Machine-learning estimates, not calculations

* film of HfW₂(100) on AgCoO₂(101̄0): ML-r2SCAN+rVV10 (remark: this method failed a lab check: work of separation) work of separation 3.12 J/m²
* film of BaPd(010) on cubic GaN(110): ML-r2SCAN+rVV10 (remark: this method failed a lab check: work of separation) work of separation 1.5 J/m²
* film of Sn(110) on TeO₃(112̄0): ML-r2SCAN+rVV10 (remark: this method failed a lab check: work of separation) work of separation 2.75 J/m²
* Pm-3m Ti3InN(100) on P63/mmc Ti2GaC(0001): ML-r2SCAN+rVV10 work of separation 3.64 J/m²
* P4/mmm TiAl(110) on Pm-3m NbIr3(100): ML-r2SCAN+rVV10 work of separation 6.55 J/m²
* film of Nb₃Au(100) on Sr₃SiO(010): ML-r2SCAN+rVV10 (remark: this method failed a lab check: work of separation) work of separation 2.03 J/m²
* film of ZrS(001) on Ni₃Si(111): ML-r2SCAN+rVV10 work of separation 1.46 J/m²
* film of Ni₂Ge(100) on Co₂MnSi(111): ML-r2SCAN+rVV10 work of separation 4.31 J/m²
* film of Pt₂Ge(101̄0) on MgI₂(0001): ML-r2SCAN+rVV10 (remark: this method failed a lab check: work of separation) work of separation 0.4 J/m²
* film of Pd(110) on Sr₃Ti₂O₇(001): ML-r2SCAN+rVV10 (remark: this method failed a lab check: work of separation) work of separation 1.65 J/m²
* film of Fe₃Al₂Si₄(021) on Ag₂SeO₄(111): ML-r2SCAN+rVV10 (remark: this method failed a lab check: work of separation) work of separation 2.09 J/m²
* Fm-3m Th(100) on Pm-3m NdZn(100): ML-r2SCAN+rVV10 work of separation 2.49 J/m²
* film of ZrSi₂(010) on ZnCr₂O₄(100): ML-r2SCAN+rVV10 (remark: this method failed a lab check: work of separation) work of separation 2.96 J/m²
* film of TaN(101̄0) [P6̄m2] on InP(111)A: ML-r2SCAN+rVV10 (remark: this method failed a lab check: work of separation) work of separation 0.55 J/m²
* P63/mmc VP(10-10) on P-4m2 InGaSb2(001) [zincblende (100)]: ML-r2SCAN+rVV10 (remark: this method failed a lab check: work of separation) work of separation 1.14 J/m²
* film of β-Co(100) on Hf(0001): ML-r2SCAN+rVV10 work of separation 4.78 J/m²
* P-6m2 MoP(10-10) on I-42d AgGaTe2(110): ML-r2SCAN+rVV10 (remark: this method failed a lab check: work of separation) work of separation 0.78 J/m²
* interface between Pb(001) and Pd-terminated delafossite-type PdCoO₂(0001): ML-r2SCAN+rVV10 (remark: this method has passed no lab check, and failed one on pairs that react) work of separation 3.11 J/m²
* P6/mmm TaB2(10-12) on Pnma NiSi(111): ML-r2SCAN+rVV10 work of separation 4.04 J/m²
* film of CaMoO₄(001) on ScF₃(100): ML-r2SCAN+rVV10 work of separation 0.83 J/m²
* film of TlI(001) on ZnF₂(110): ML-r2SCAN+rVV10 work of separation 0.36 J/m²
* P-3m1 BaMg2As2(0001) on P63mc ZnS(0001)A [4H polytype]: ML-r2SCAN+rVV10 work of separation 0.54 J/m²
* interface between Ir(001) and B-type pentoxide-type Nb₂O₅(100): ML-r2SCAN+rVV10 (remark: this method failed a lab check: a work of adhesion's change between two substrates) work of separation 1.54 J/m²
* R-3m Sb(0001) on I4/mmm ZrH2(101): ML-r2SCAN+rVV10 work of separation 0.81 J/m²